MgPdPtAu (space group #216)
functional: ML-r2SCAN meta-GGA
negative ratio of transverse to axial strain: 0.358

Sn3ZrN (space group #63)
functional: ML-r2SCAN meta-GGA
negative ratio of transverse to axial strain: 0.286

Y2IrCuGa (space group #44)
functional: ML-r2SCAN meta-GGA
negative ratio of transverse to axial strain: 0.344

Rb2GaBiH4O6 (space group #33)
functional: ML-r2SCAN meta-GGA
negative ratio of transverse to axial strain: 0.296

CaMnTeO6 (space group Immm)
functional: ML-r2SCAN+U
negative ratio of transverse to axial strain: 0.273

LaTi3O6 (space group #12)
functional: ML-r2SCAN+U
negative ratio of transverse to axial strain: 0.309

Rb2PdF4 (space group #136)
functional: ML-r2SCAN meta-GGA
negative ratio of transverse to axial strain: 0.348

Sc6Al4Ni15Ru9W4 (space group #62)
functional: ML-r2SCAN meta-GGA
negative ratio of transverse to axial strain: 0.306

TmPt2Al3 (space group #191)
functional: ML-r2SCAN meta-GGA
negative ratio of transverse to axial strain: 0.280

V11Sn5 (space group #164)
functional: ML-r2SCAN meta-GGA
negative ratio of transverse to axial strain: 0.241

Rb3VSe3S (space group #62)
functional: ML-r2SCAN+rVV10
negative ratio of transverse to axial strain: 0.305

Ti3LaTe (space group #11)
functional: ML-r2SCAN meta-GGA
negative ratio of transverse to axial strain: 0.289

Hf3Ru3MnAs2 (space group P-6)
functional: ML-r2SCAN meta-GGA
negative ratio of transverse to axial strain: 0.277

Ti5Al4 (space group #164)
functional: ML-r2SCAN meta-GGA
negative ratio of transverse to axial strain: 0.276

Sr2MgPAs (space group R3m)
functional: ML-r2SCAN+rVV10
negative ratio of transverse to axial strain: 0.219

Ca2LaP (space group Cmcm)
functional: ML-r2SCAN+rVV10
negative ratio of transverse to axial strain: 0.245

C4H8N2O6U (space group #15)
functional: ML-r2SCAN+rVV10
negative ratio of transverse to axial strain: 0.302

Y6BP2Te3 (space group #12)
functional: ML-r2SCAN+rVV10
negative ratio of transverse to axial strain: 0.220

GdY7C4Se4 (space group Pnc2)
functional: ML-r2SCAN meta-GGA
negative ratio of transverse to axial strain: 0.228

GaV2(P2O7)2 (space group #2)
functional: ML-r2SCAN+U
negative ratio of transverse to axial strain: 0.265

Ni2SLa (space group #74)
functional: ML-r2SCAN meta-GGA
negative ratio of transverse to axial strain: 0.329

Rh2TiIn (space group #12)
functional: ML-r2SCAN meta-GGA
negative ratio of transverse to axial strain: 0.321

Y2IrCuIn4 (space group #38)
functional: ML-r2SCAN meta-GGA
negative ratio of transverse to axial strain: 0.297

ScZrW4 (space group C2/m)
functional: ML-r2SCAN meta-GGA
negative ratio of transverse to axial strain: 0.319

KGe2(AsO4)3 (space group #167)
functional: ML-r2SCAN meta-GGA
negative ratio of transverse to axial strain: 0.289

YRe2SiC (space group #12)
functional: ML-r2SCAN meta-GGA
negative ratio of transverse to axial strain: 0.311

Ag2MgSnS4 (space group #2)
functional: ML-r2SCAN meta-GGA
negative ratio of transverse to axial strain: 0.377

CoW6Cu (space group #123)
functional: ML-r2SCAN meta-GGA
negative ratio of transverse to axial strain: 0.308

CaScFe2Si4 (space group #38)
functional: ML-r2SCAN meta-GGA
negative ratio of transverse to axial strain: 0.251

YLuO3 (space group Pnma)
functional: ML-r2SCAN meta-GGA
negative ratio of transverse to axial strain: 0.298

SrAu2Cd5 (space group Immm)
functional: ML-r2SCAN meta-GGA
negative ratio of transverse to axial strain: 0.361

Sr3Y6Ge6Ru4W2 (space group #57)
functional: ML-r2SCAN meta-GGA
negative ratio of transverse to axial strain: 0.266